Values estimated by a neural network for materials that may not exist

ML-r2SCAN meta-GGA predicts that CuInP4 in F222 (at 300 K) has an isotopically pure lattice thermal conductivity of 4.6 W/(m K).
ML-r²SCAN+rVV10 gives Br2 Cl6 I1 La3 in #63 a mean lattice thermal conductivity with one isotope of each element at 300 K by the Boltzmann equation in r2SCAN of 1.22 W/(m K).